formula, symmetry, case, theory, remark, result
Si0.7Sc0.3O1.85 in contact with germanium, -, -, ML-r²SCAN with hybrid band edges, a learned potential made the glass; this method failed a lab check, electron barrier 3.91 eV
YGaO3, "Pnma, no. 62", (121) surface, ML-RPBE, -, adsorption energy of C by RPBE 4.24 eV
glassy Y19.6La13.5Si7.8O47.3N11.8, -, -, an ML model of a learned potential, -, density 5.15 g/cm³
Li3CuV4O12, C2, -, ML-r²SCAN+rVV10, -, mean electron effective mass 5.0 m_e
lithium gallate (010) with a chromium(110) overlayer, -, -, ML-r²SCAN+rVV10, this method failed a lab check, work of separation 2.20 J/m²
Ca4CuAg3O16, "P-1, no. 2", -, ML-HSE06, -, electronic permittivity 4.85
TlReCl4, P-1, (1-11) surface, ML-r²SCAN+rVV10, -, surface energy 0.19 J/m2
Ti5B2Sb, "I4/mcm, no. 140", -, ML-r²SCAN, -, phonon-limited resistivity at 300 K 86 μΩ cm
1L platinum disulfide in contact with Pt3Sn(111), -, -, ML-r²SCAN+rVV10, -, unrelaxed work of separation 1.21 J/m²
glassy La47.4O15.8N36.8, -, -, ML-r²SCAN with HSE06's shift, a learned potential made the glass; this method failed a lab check, estimated Tauc gap 2.48 eV
"film of crystalline HfPt on alumina, interfacial oxygen 4.5 nm⁻²", -, -, ML-r²SCAN, a learned potential made the glass, unrelaxed work of separation 3.57 J/m²
Li16Eu7SnGe8O32, "I-4, no. 82", -, ML-HSE06, -, estimated band gap 1.39 eV